Surrogate-model predictions

crystal; symmetry; system; functional; result
alpha-Al2O3; -; Al-site Y complexed with Al-site Li; estimated HSE06 hybrid DFT; binding energy (positive if they attract) (Fermi level at mid-gap) 0.24 eV
monoclinic ZrO2; P21/c, No. 14; Zr-site Sb complexed with Zr-site In; ML-predicted HSE06 hybrid DFT; binding energy (positive if they attract) (In_Zr(0) + Sb_Zr(+1) → In_Zr–Sb_Zr(+1)) 0.16 eV